Machine-learning estimates, not calculations

monoclinic HfO2 (P21/c), N–N defect pair (N(i)–N(i)) | ML-HSE06 (remark: shallow levels aren't counted) | charge-state transition level (4+/2+) referenced to the VBM 1.18 eV